Surrogate-model predictions

ML-estimated HSE gives C on Si's site next to Se on O's site in α-quartz SiO2 in P3221 an E_bind for C_Si (q = +1) + Se_O (q = +1) -> (C_Si-Se_O) (q = +2) (isolated defects minus complex) of 2.02 eV.
ML-HSE gives a pair made of a Na interstitial defect and a H interstitial defect in beta-gallium(III) oxide in C2/m, monoclinic an E_bind for Fermi energy at mid-gap (isolated defects minus complex) of -0.22 eV.